Values estimated by a neural network for materials that may not exist

ML-r2SCAN+rVV10 run on BiBr3(01-15) (R-3, #148) finished: E_surf = 0.2 J/m²
ML-r2SCAN+rVV10 run on Er3NiSn2(011) (Pnma, #62) finished: E_surf = 1.4 J/m²